Note: every value here is a machine-learned estimate of the named method's result; none was calculated or measured. Some random noise has been added.

This section concerns sulfur on a host lattice site at the buried interface of tantalum digermanide-covered germanium(111) (remark: an idealized interface), whose segregation energy (negative when the best interface site is more stable than a site inside the semiconductor) in ML-predicted DFT-r2SCAN is about -3.0 eV.
At the ML-predicted r2SCAN+rVV10 level, the work of separation (relaxed separated slabs minus the joined interface, per unit area, with the impurity on its preferred side) for an overlayer of tin(100) on orthorhombic perovskite-structured lanthanum gallate (120) with sulfur at 1.19 monolayer coverage at the buried interface (remark: this method failed a lab check: a work of adhesion's change between two substrates) is about 0.4 J m⁻².
Next is the Zn_i defect at the interface that silicon(100) forms with Ga0.7La0.3O1.5 (remark: an idealized interface; a learned potential made the glass), where ML-predicted DFT-r2SCAN puts the bulk-to-interface transfer energy (dopant energy at the best interface site minus that in the semiconductor) at -2.48 eV.
Note on the vacancy-dopant cluster AlSe3V in Si-I: cluster binding energy (isolated neutral vacancy and dopants minus the neutral cluster) with ML-predicted DFT-HSE06 is 8.55 eV.
ML-predicted DFT-HSE06 | arsenic incorporated on the silicon sublattice neighboring a sodium interstitial (As_Si–Na_i) in zinc-blende Si0.5Ge0.5 (F-43m, ordered mixed crystal) | association energy (neutral pair from neutral constituents, positive if bound) | 0.25 eV
Here the interstitial trapping energy (energy before capture minus energy after, neutral charge states throughout) for the defect in diamond-cubic Ge (Fd-3m) made by adding the Pt_i defect to a cluster of three Zn substituted next to a vacancy is given by ML-predicted DFT-HSE06 as about 3.1 eV.
The ML-predicted r2SCAN+rVV10 value of the relaxed separation work for a film of silver(001) on germanium dioxide (100) (rutile type) with a sheet density of 2.6e14 carbon atoms per cm² at the interface (remark: this method failed a lab check: a work of adhesion's change between two substrates) is about 0.4 J m⁻².
If ML-predicted DFT-HSE06 is used for Cd on B's site next to interstitial Pd in h-BN (P63/mmc), the resulting Eb (neutral defects, isolated defects minus complex) is 5.15 eV.
For the complex formed when lithium at an interstitial site joins a vacancy whose nearest neighbours include two Mg in α-Ge, the incremental binding energy (separate cluster and interstitial minus the combined complex, all neutral) expected from ML-predicted DFT-HSE06 is 1.5 eV.
When the dopant-decorated vacancy B4V in diamond cubic Si (Fd3̄m) after capturing an extra iron atom between lattice sites is treated with ML-predicted DFT-HSE06, the trapping energy (energy released when the neutral cluster binds one more neutral interstitial) is 2.07 eV.
The ML-predicted DFT-r2SCAN number for the relaxed interfacial work of separation of a layer of lithium(110) on a substrate of wurtzite-structured aluminum nitride (11-20) with fluorine at an areal density of 5.6 nm^-2 sandwiched between them (remark: not checked against measurements) is 1.8 J m⁻².
At the ML-predicted DFT-r2SCAN level, the relaxed work of adhesion for niobium(110) on Ta-terminated CuAl2-structured ditantalum boride (001) with boron at 3/4 monolayer coverage trapped beneath the film (remark: not checked against measurements) is 5.5 J m⁻².
